| Compound | Symmetry | System | Functional | Result |
|---|---|---|---|---|
| AlGe5SbSe4S5 | P4mm | - | ML-r²SCAN+rVV10 | ZPE 32.2 meV atom⁻¹ |
| YNiB4 | Cmmm | - | ML-DFT (r2SCAN) | elastic constant C44 132.9 GPa |
| tetragonal Mg4Zr4Al5Ga4 | #140 | - | ML-DFT (r2SCAN) | Im ε_inter at ħω = 3 eV 17.8 |
| PbHfSiO5 | P42nm | - | ML-r²SCAN shifted to the HSE06 gap | estimated absorption onset relative to the band gap 0.367 eV |
| monoclinic TiPt3Zn | #15 | - | ML-DFT (r2SCAN) | √⟨v_F²⟩ 3.92 ×10⁵ m/s |
| rhombohedral K2H13C14SN7 | #160 | - | ML-r²SCAN and r²SCAN+rVV10 | maximum polar-mode LO frequency ωLO 3289 1/cm |
| triclinic C7H17Br3NOTa | #2 | - | ML-r²SCAN+rVV10 shifted to the HSE06 gap | estimated absorption onset relative to the band gap 0.037 eV |
| melilite-type Nd2Be2GeO7 | - | temperature: 300 K | ML-DFT (r2SCAN) | c-axis lattice thermal conductivity 7.6 W/m·K |